{"compound": "P₆CN(2-1-12) slab", "space_group": "P-31c", "method": "ML-RPBE", "adsorption energy of H by RPBE [eV]": -0.4}
{"compound": "LaTaO₄(110) slab", "space_group": "Pbcm", "system": "from the bulk band edges", "method": "ML-HSE06", "ionization energy [eV]": 6.6}
{"compound": "TcPd₃(211) slab", "space_group": "Pm-3m", "method": "an ML model of the study of adsorption in HSE06 (starting from r²SCAN's structures)", "adsorption energy of CO by HSE06 [eV]": -2.0}
{"compound": "BaLa₂Zn₂O₆", "space_group": "I4/mmm", "method": "ML-HSE06", "estimated band gap [eV]": 2.7}
{"compound": "LiCd₂Al₅Te₁₀", "space_group": "I-4", "system": "Te vacancy, in the growth that favours it most", "method": "ML-r²SCAN+rVV10 with HSE06 band edges", "remark": "further charges may be stable", "formation energy with Fermi level in mid gap [eV]": 1.9}
{"compound": "amorphous Sm₀.₆Si₀.₄O₁.₇/4H-SiC", "method": "ML-r²SCAN with hybrid band edges", "remark": "a learned potential made the glass; this method failed a lab check; 4f levels left out", "electron barrier [eV]": 1.3}
{"compound": "Al₅Li₇N₁₄", "space_group": "R3m", "method": "ML-r2SCAN", "formation energy [eV/atom]": -0.7}
{"compound": "Ag₂Ni₃RuSb₄", "space_group": "R3", "method": "ML-r2SCAN", "bulk modulus [GPa]": 120}